# Estimates from a network trained on simulations for possibly hypothetical materials

We ran ML-r²SCAN on AlCo$_{4}$La$_{8}$Zn$_{15}$ [P6$_{3}$/mmc, hexagonal] and found that its bulk elastic modulus is 68 GPa. When Zr$_{0.45}$La$_{0.25}$Si$_{0.16}$Ba$_{0.14}$O$_{1.74}$ glass is calculated with ML-r²SCAN (remark: a learned potential made the glass), the ε$_{s}$ is 18.5. When the (110) surface of Na3TaGe9SN13 [Aea2] (from the bulk band edges) is calculated with ML-r²SCAN, the E$_{vac}$ − E$_{VBM}$ is 3.90 eV. We ran ML-r2SCAN+rVV10 on GaLaN$_{2}$ [I-42d, tetragonal] and found that its average LTC at 300 K excluding isotope scattering, from r2SCAN Boltzmann transport calculations is 4.7 W/(m·K).